Learned estimates of DFT results for materials that may not exist (not first-principles results):

| Formula | Symmetry | Case | Method | Remark | Result |
|---|---|---|---|---|---|
| film of hexagonal MoSe2 (0001) on hexagonal Li3P (10-10) | - | - | ML-r2SCAN+rVV10 | this method failed a lab check | work of separation 0.38 J/m² |
| (121) intermetallic Hf6MnRh5 surface | No. 71 | - | ML-r2SCAN meta-GGA | - | surface energy 1.90 J/m² |
| Li2AlAg2I7 | Pm | (001) surface | ML-r2SCAN+rVV10 | - | ionization energy 6.24 eV |
| tetragonal Cr5B3 (001) on a trigonal CaMg2N2 (0001) substrate | - | - | ML-r2SCAN+rVV10 with HSE06 band edges | this method failed a lab check | electron barrier 1.39 eV |
| amorphous Sn0.67In0.14Hf0.13La0.06O1.9 | - | - | ML-r2SCAN+rVV10 | a learned potential made the glass | formation energy -2.13 eV/atom |
| orthorhombic AlInN2 (010) [wurtzite (10-10)]/orthorhombic Ca3VN3 (100) | - | - | ML-r2SCAN+rVV10 with HSE06 band edges | - | valence offset (film less substrate) -1.32 eV |
| calcium gallium arsenide Ca3Ga2As4 | No. 5 | interstitial arsenic (As_i) | ML-HSE06 hybrid DFT | further charges may be stable | transition level above valence band (0/-1) 0.33 eV |
| La2Sn2O5S2 | I4/mmm | Sn vacancy, in the growth that favours it most | ML-r2SCAN with HSE06 band edges | further charges may be stable | formation energy with Fermi level in mid gap 5.05 eV |
| interface between Cr (110) and α-silicon nitride-type Si3N4 (10−10) | - | - | ML-r2SCAN+rVV10 with HSE06 band edges | - | electron barrier 3.61 eV |
| Pb0.5Sr0.5HfO3–Ba0.5Sr0.5Sn0.25Ti0.75O3 heterointerface (substrate: PbHfO3(001)) | - | - | an ML model of a dielectric-dependent hybrid + SOC | this method failed a lab check | electron barrier from the first layer into the second -1.53 eV |
| (01-12) Ba2ZrTiSb2As2 surface | No. 166 | - | ML-RPBE | - | adsorption energy of O by RPBE -0.78 eV |
| amorphous Sn0.4Ta0.32Ga0.15Al0.13O2.02 | - | - | ML-r2SCAN+rVV10 | a learned potential made the glass | density 6.59 g/cm³ |
| indium tungsten oxide In2WO6 | No. 136 | - | ML-r2SCANh | without LO-TO splitting | highest zone-center phonon 863 cm⁻¹ |
| barium magnesium bismuth antimonide Ba2MgBiSb | No. 36 | hydrogen interstitial (H_i), growth conditions most conducive to defect formation | ML-r2SCAN+rVV10 with HSE06 band edges | further charges may be stable | formation energy with Fermi level in mid gap 1.12 eV |
| intermetallic Ti3TaAl2 | No. 187 | - | ML-r2SCAN meta-GGA | - | predicted band gap 0.00 eV |
| Mn6Zn6Cu3Ir8Pt3 | Pmmn | (111) surface | ML-r2SCAN meta-GGA | - | work function 4.53 eV |